ML estimates for materials that may not exist

Task: estimate the ML-r2SCAN result for the (001) facet of O4SeSi in P21/c.
Answer: ionization energy 7.06 eV

Q: What does ML-HSE06 give for La3O14PdSc5 in P321?
A: The predicted band gap is 3.79 eV.

Task: estimate the ML-r2SCAN+rVV10 with HSE06 band edges result for rock-salt MgO(100) contacted by bcc Ta(110) (remark: this method failed a lab check).
Answer: electron barrier 2.59 eV

Task: estimate the ML-HSE06, on the structure from r2SCAN+U result for CaFeLaMoO6 in Pc.
Answer: electronic permittivity 6.18

Q: What does ML-r2SCAN+rVV10 give for monolayer SnSe on PdBi2?
A: The unrelaxed work of separation is 0.46 J/m².

Q: What does ML-HSE06 give for MnO7P2Rb in P-1?
A: The predicted band gap is 3.19 eV.

Task: estimate the ML-r2SCAN result for Sr3NiCu in P21/m.
Answer: predicted band gap 0.00 eV

Q: What does ML-r2SCAN give for AlGa2Si3 in Ibam?
A: The shear modulus is 35.9 GPa.

Task: estimate the ML-r2SCAN result for As2HgO8Zr in C2/m.
Answer: predicted band gap 3.49 eV

Q: What does ML-r2SCAN give for AuLaPtY in Amm2?
A: The plasma frequency is 4.06 eV.

Task: estimate the ML-r2SCAN+rVV10 with HSE06 band edges result for Pt(111) deposited on orthorhombic perovskite-type YAlO3(001).
Answer: electron barrier 4.23 eV

Q: What does ML-HSE06 give for a missing As atom (V_As) in AsCdPSn in Cc (remark: further charges may be stable)?
A: The transition level above valence band (+1/0) is 0.50 eV.

Q: What does ML-r2SCAN+rVV10 give for the monoclinic CoGe(110)/tetragonal Ga2Te5(100) interface (remark: this method failed a lab check)?
A: The work of separation is 1.54 J/m².

Task: estimate the ML-r2SCAN result for the (0001) facet of Ga2Ni3Zn in P-6m2.
Answer: work function 4.52 eV

Q: What does ML-r2SCAN0 give for Cs2F8PaTl in I-4m2 (remark: without LO-TO splitting)?
A: The highest zone-center phonon is 518 cm⁻¹.

Q: What does an ML model of a learned potential give for amorphous Sb21Ge15Si11Te47Se6?
A: The density is 5.18 g/cm³.

Task: estimate the ML-r2SCAN result for the (01-1) facet of C14H15NOS in P-1 (from the bulk band edges).
Answer: ionization energy 5.15 eV

Task: estimate the ML-r2SCAN result for the (101) surface of Zn2P4PdO14 in P21.
Answer: ionization energy 7.79 eV

Task: estimate the ML-r2SCAN+U and HSE06 result for O5Ti2Zr in Cmcm.
Answer: static dielectric constant 15.3

Task: estimate the ML-r2SCAN result for LaBiAl2S6 in Pmn21.
Answer: predicted band gap 2.35 eV

Q: What does ML-r2SCAN give for ordered Ba0.5Sr0.5Te in R3m?
A: The mean lattice thermal conductivity with one isotope of each element at 300 K by the Boltzmann equation in r2SCAN is 3.9 W/(m K).

Task: estimate the ML-r2SCAN result for 55SiO2-19.4La2O3-20HfO2-5.6In2O3 glass (mol%) (remark: a learned potential made the glass).
Answer: static dielectric constant 13.0

Q: What does ML-r2SCAN+rVV10 give for amorphous Al56Sb44 oxide (remark: a learned potential made the glass)?
A: The density is 4.73 g/cm³.

Task: estimate the ML-r2SCAN result for 47ZnO-27SnO2-26SiO2 glass (mol%) (remark: a learned potential made the glass).
Answer: static dielectric constant 10.9